| Formula | Functional | Remark | n-type Schottky barrier [eV] |
|---|---|---|---|
| 1L-phosphorene contacted by In(001) | ML-r²SCAN+rVV10 with HSE06 band edges | this method failed a lab check | 0.35 |
| 1L-SnSe contacted by TiTe$_{2}$ | ML-r²SCAN+rVV10 with HSE06 band edges | this method failed a lab check | 1.42 |
| 1L-BiOCl contacted by TiN(110) | ML-r²SCAN+rVV10 with HSE06 band edges | this method failed a lab check | -0.41 |
| 1L-SnS contacted by HfSiS | ML-r²SCAN+rVV10 with HSE06 band edges | this method failed a lab check | 1.60 |
| 1L-SnS$_{2}$ contacted by Pt$_{3}$Sn(111) | ML-r²SCAN+rVV10 with HSE06 band edges | this method failed a lab check | 0.20 |
| 1L-PtSe$_{2}$ contacted by VS$_{2}$ | ML-r²SCAN+rVV10 with HSE06 band edges | this method failed a lab check | 1.23 |
| 1L-PtSe$_{2}$ contacted by Td-MoTe$_{2}$ | ML-r²SCAN+rVV10 with HSE06 band edges | this method failed a lab check | 0.81 |
| 1L-HfSe$_{2}$ contacted by ZrC(100) | ML-r²SCAN+rVV10 with HSE06 band edges | this method failed a lab check | 0.17 |
| 1L-BiOCl contacted by TaN(100) | ML-r²SCAN+rVV10 with HSE06 band edges | this method failed a lab check | -0.64 |
| 1L-TiS$_{3}$ contacted by Pd(111) | ML-r²SCAN+rVV10 with HSE06 band edges | this method failed a lab check | 0.33 |
| 1L-HfS$_{2}$ contacted by CuZn(110) | ML-r²SCAN+rVV10 with HSE06 band edges | this method failed a lab check | 0.28 |
| 1L-phosphorene contacted by Al(111) | ML-r²SCAN+rVV10 with HSE06 band edges | this method failed a lab check | 0.41 |